Properties predicted by machine learning for real and hypothetical materials:

Within ML-r2SCAN+U, a neutral F vacancy in Cs2LiCeF6 (P-4n2) (F-rich) is found to have a ΔEf of 6.00 eV.
Within ML-r2SCAN meta-GGA, a neutral W vacancy in Ir4WGeC2 (P-6m2) (W-rich) is found to have a ΔEf of 1.19 eV.
A neutral Ni-site vacancy in Sc2NiBC (P3221, No. 154) (under nickel-rich conditions) was studied in ML-r2SCAN meta-GGA, where its ΔEf equals 1.78 eV.
A neutral O vacancy in FeAlO3 (R3c) (O-rich) was studied in ML-r2SCAN meta-GGA, where its ΔEf equals 4.90 eV.